{"formula": "glassy Zr0.66Al0.27B0.07O1.83", "xc": "ML-r2SCAN+rVV10", "remark": "a learned potential made the glass", "mass density (ρ) [g/cm^3]": 4.8}
{"formula": "CaMg2(VO4)2", "sg": "P-3", "xc": "ML-r²SCAN", "isotopically pure average lattice thermal conductivity at 300 K (r2SCAN, BTE) [W/m·K]": 4}
{"formula": "P63/mmc Al5C3N(0001) on P-4m2 Si3Ge(112) [diamond structure (110)]", "xc": "ML-r2SCAN+rVV10 with HSE06 band edges", "valence band lineup (Al5C3N measured from Si3Ge) [eV]": -0.9}
{"formula": "InRh3", "sg": "Pm-3m", "case": "(221) surface", "xc": "ML-r²SCAN", "work function [eV]": 4.6}
{"formula": "film of ZnAl2S4 (100) (Fd-3m) on CuInSe2 (101) (I-42d)", "xc": "ML-r2SCAN+rVV10 with HSE06 band edges", "valence band lineup (ZnAl2S4 measured from CuInSe2) [eV]": -1.7}
{"formula": "Na8HgTe4", "sg": "P4/mmm", "case": "(115) facet, from the bulk band edges", "xc": "ML-HSE", "ionization energy [eV]": 4.1}
{"formula": "TaPt3/AlGaN2 (0001)", "xc": "ML-r2SCAN with HSE06 band edges", "remark": "this method failed a lab check", "n-type SBH [eV]": 1.7}
{"formula": "Nb3N5", "sg": "C2/c", "case": "interstitial N", "xc": "ML-r2SCAN with HSE06 band edges", "remark": "further charges may be stable", "(1+/0) charge transition level above the VBM [eV]": 1.4}
{"formula": "Rh2P on InAs(110)", "xc": "ML-r²SCAN", "interface energy E_int [J/m^2]": 0.9}
{"formula": "Sc6AsS3", "sg": "C2/m", "xc": "ML-r2SCAN+rVV10", "direction-averaged coefficient of linear thermal expansion (CLTE) at 300 K [×10⁻⁶ K⁻¹]": 10}
{"formula": "glassy SiKSrOxNy (Si:K:Sr = 58:27:15, O:N = 59:41)", "xc": "ML-r2SCAN with HSE06's shift", "remark": "a learned potential made the glass; this method failed a lab check", "predicted band gap energy by the Tauc method [eV]": 4.5}
{"formula": "BiCuMo2O8", "sg": "P1", "case": "T = 300 K", "xc": "ML-r²SCAN", "κL (isotopically pure) [W/m·K]": 1.5}
{"formula": "Zr2CoRh2", "sg": "C2/m", "xc": "ML-r²SCAN", "predicted bandgap energy [eV]": 0.0}
{"formula": "film of LiOH (001) (P4/nmm) on Mg3P2 (110) (Ia-3)", "xc": "ML-r2SCAN+rVV10 with HSE06 band edges", "valence band lineup (LiOH measured from Mg3P2) [eV]": -3.3}
{"formula": "melt-quenched amorphous B6Hf62Si20Ta12", "xc": "ML-r²SCAN", "remark": "a learned potential made the glass", "mass density (ρ) [g/cm^3]": 12.5}
{"formula": "glassy Ta0.56Ba0.44O1.84", "xc": "ML-r²SCAN", "remark": "a learned potential made the glass", "zero-frequency dielectric constant": 14}